Values estimated by a neural network for possibly hypothetical materials

## MnFeCo2Al3 in I4mm
ML-DFT (r2SCAN) results
reflectance R(λ_dip): 44.4 %

## TaCuGaSi in P4/nmm
ML-DFT (r2SCAN) results
reflectance R(λ_dip): 44.8 %